| compound | symmetry | system | functional | remark | transition level above valence band (+1/0) [eV] |
|---|---|---|---|---|---|
| NaPr(SeO₄)₂ | #2 | N incorporated on the O sublattice (N_{O}) | ML-r2SCAN with HSE06 band edges | further charges may be stable; 4f levels left out | 2.87 |
| sodium monophosphide (NaP) | #19 | Si incorporated on the P sublattice (Si_{P}) | ML-HSE | further charges may be stable | 0.20 |
| MgCdTe₂ | #115 | Te antisite on the Cd site (Te_{Cd}) | ML-HSE | further charges may be stable | 0.65 |
| BaCa(CO3)2 | Pmc21 | interstitial O | ML-r2SCAN with HSE06 band edges | further charges may be stable | 0.63 |
| SrTe₂ | #140 | vacancy on the Te sublattice (V_{Te}) | ML-r2SCAN+rVV10 with HSE06 band edges | further charges may be stable | 0.01 |
| wurtzite-stannite Cu₂CdSiSe₄ | - | Fe incorporated on the Cd sublattice (Fe_{Cd}) | ML-r2SCAN with HSE06 band edges | further charges may be stable | 0.17 |
| AlCuB₂As₂Se₂ | #115 | Se antisite on the As site (Se_{As}) | ML-DD-RSH-CAM | further charges may be stable | 1.62 |
| AgCuHgSiSe₄ | #82 | Y incorporated on the Ag sublattice (Y_{Ag}) | ML-r2SCAN with HSE06 band edges | further charges may be stable | 0.80 |
| Sc(TeO₃)F | #11 | F interstitial (Fᵢ) | ML-HSE | further charges may be stable | 1.11 |
| vanadium pentoxide (V₂O₅) | #12 | Ti incorporated on the O sublattice (Ti_{O}) | ML-HSE | further charges may be stable | 3.11 |
| Ba₂Y(CO₃)₂Cl₃ | #60 | vacancy on the Cl sublattice (V_{Cl}) | ML-r2SCAN with HSE06 band edges | further charges may be stable | 4.89 |
| Ca₂Y₂O₅ | #2 | F incorporated on the O sublattice (F_{O}) | ML-HSE | further charges may be stable | 5.22 |
| Cd₂VN₃ | #36 | Cd antisite on the N site (Cd_{N}) | ML-HSE | further charges may be stable | 1.70 |
| copper niobium sulfide (Cu₃NbS₄) | #215 | Br incorporated on the S sublattice (Br_{S}) | ML-HSE | further charges may be stable | 1.70 |
| melilite-type Ba₂ZnGe₂O₇ | - | Li incorporated on the Zn sublattice (Li_{Zn}) | ML-DD-RSH-CAM | further charges may be stable | 1.79 |
| BGaN₂ | #26 | vacancy on the Ga sublattice (V_{Ga}) | ML-HSE | further charges may be stable | 1.07 |
| La2Zr2O7 | C2/m | Au on O's site | ML-r2SCAN with HSE06 band edges | further charges may be stable | 3.33 |
| Y₂Te₂O | #150 | C incorporated on the O sublattice (C_{O}) | ML-DD-RSH-CAM | further charges may be stable | 0.45 |
| AgAuO2 | P21/c | Sr on Ag's site | ML-HSE | further charges may be stable | 1.78 |
| scandium nitride (ScN) | #225 | interstitial Li atom (Liᵢ) | ML-r2SCAN with HSE06 band edges | further charges may be stable | 0.91 |
| TaON | P21/c | F on O's site | ML-r2SCAN with HSE06 band edges | further charges may be stable | 3.15 |
| Sn₃GeO₈ | #71 | interstitial H atom (Hᵢ) | ML-r2SCAN with HSE06 band edges | further charges may be stable | 2.84 |
| strontium hexafluorogermanate (SrGeF₆) | #166 | vacancy on the F sublattice (V_{F}) | ML-HSE | further charges may be stable | 5.54 |
| Cs2CuP | Cmcm | S on P's site | ML-HSE | further charges may be stable | 1.49 |